These notes report only estimates from a machine-learned model of what the named methods would give, not calculations or measurements. Some random noise has been added.

Turning to Mn at an interstitial site in the first coordination shell of Sc at a site normally held by B in zinc-blende BAs, the estimated HSE06 binding energy (cost of moving the two defects far apart, all species neutral) amounts to 1.7 eV.
If estimated HSE06 is used for Li substituting for Ti immediately neighbouring a vacancy on the O sublattice in tetragonal SrTiO3 (remark: all defects neutral), the resulting pair binding energy is about 5.3 eV.
Here the defect-defect binding energy for the first-neighbour pair formed by an interstitial Ru atom and the Ag_C substitutional defect in diamond (remark: all defects neutral) is given by estimated HSE06 as about 4.8 eV.
With exchange and correlation described by estimated HSE06, the pair binding energy (neutral charge states, negative if unbound) for H on the Te sublattice and one W atom in an interstitial position side by side in zinc-blende CdTe is about 2.1 eV.
If estimated HSE06 is used for TiO2 (P42/mnm) with a single C atom replacing O sitting right next to an extra Sc atom between lattice sites, the resulting neutral-pair binding energy is about 1.87 eV.
[estimated HSE06] The association energy (energy released on pairing, with all species neutral) for the Zn_Si substitutional defect adjacent to Nb at an interstitial site in α-quartz SiO2 is about 9.4 eV.
Estimated HSE06 complex binding energy (sum of the two neutral formation energies minus that of the neutral pair) for one N atom in an interstitial position and a single H atom replacing Te side by side in zinc-blende CdTe: about 3.4 eV.
[estimated HSE06] The pair binding energy (energy of the isolated neutral defects minus that of the neutral pair) for a pair of adjacent defects in SiC (F-43m) comprising the Mn_i defect and a single Sc interstitial is 2.6 eV.
